Estimates for ideal, clean interfaces

P6/mmm LaZn5(10-10) on Cmc21 Ca3Ti2O7(100) | estimated r²SCAN+rVV10 (remark: this method failed a lab check: work of separation) | work of separation 1.13 J/m²
hexagonal NbSe₂(0001)/tetragonal MoO₂(001) interface | estimated r²SCAN+rVV10 | work of separation 1.08 J/m²
tetragonal Ta₂B(211)/cubic LaSe(100) interface | estimated r²SCAN+rVV10 | work of separation 2.2 J/m²
pyrochlore Bi₂Ru₂O₇(111)/1T-PtTe₂(0001) interface | estimated r²SCAN+rVV10 | work of separation 0.59 J/m²